Estimates, from a fitted model

# ML-estimated lattice thermal conductivity κ_L [W/(m K)]; ML-estimated bulk modulus [GPa]; ML-estimated Young's modulus [GPa]; ML-estimated atomic volume Ω [Å³ per atom]
CeRh₂C is 6.4 158 129 15.52
PrBRu₃ is 8.2 183 166 14.93
Er3Zn3As5 is 2.33 69 102 21.8
LuPd₀.₈₉Co₀.₁₁Si is 3.21 131 161 17.48
Ag₀.₉₃InZn₀.₀₇Se₂ is 0.433 45.7 38.5 26.9
Cu0.01Bi0.2Sb1.8Te3 is 0.87 36.6 47.8 32.1
Ca₀.₉₈Fe₃.₇₆Ru₀.₂₄Sb₁₂.₀₈ is 1.53 90 125 22.5
Ca₃.₉Sm₀.₁Bi₃ is 0.87 41.0 47.0 31.7
Ag2TePb2S5 is 0.51 38.8 44.2 23.7
Y₃Au₃O₄ is 5.9 111 105 16.51
Bi₃SbGeS₇ is 0.71 38.3 48.8 24.4
FeAs₃ is 8.7 116 213 16.82
Er₄PtRe is 2.62 84 82 24.2
Cr₂SSe is 4.88 78 73 16.43
Tl₂HgSnS₄ is 0.474 25.5 30.8 25.7
InCuSO (space group P4/nmm) is 2.45 86 88 15.36
Nd₀.₈₄₆Dy₀.₀₅₄Cr₄Sb₁₂ is 1.38 73 105 23.4
Li₄SiSnTe₅S₆ is 1.39 27.3 36.4 23.9
La₀.₈₉Fe₃.₈Os₀.₂Sb₁₂.₀₂ is 1.44 92 142 22.5
Ag₀.₀₁In₂S₂.₅₈Se₀.₄₂ is 2.14 51 55 24.0
Sr₂DySb₂ is 2.03 44.5 67 32.6
Ca₀.₃₅Sr₀.₆₅Co₁.₉₃As₂ is 4.22 63 102 17.81
TiSeO is 3.83 51 77 17.16
Fe0.17GeNi0.83 is 3.52 149 173 13.36
Ca5Al2P6 is 2.53 61 91 22.4
Cu₀.₀₁Bi₂S₀.₁Te₁.₉Se is 0.78 39.6 48.0 31.8
Ca₂.₂₈Dy₁.₇₂Bi₃ is 1.64 46.6 66 30.4
Bi₈Se₃ is 0.82 44.4 48.4 31.7
Sr₀.₇₅₂Eu₀.₁₈₈Fe₄Sb₁₂.₀₈ is 1.56 86 119 22.8
Ba₃Mn₃Zn₆As₈ is 2.14 53 78 22.6
SiTeS is 3.27 16.1 22.3 29.0